Output of a DFT surrogate (not first-principles results).

With ML-r2SCAN with HSE06 band edges, we obtain for V(Ge) in triclinic Ga2GeB2S7 in P-1 (under the most favorable growth conditions for the defect) (remark: further charges may be stable) a ΔH_f (E_F = E_VBM + E_g/2) of 0.63 eV.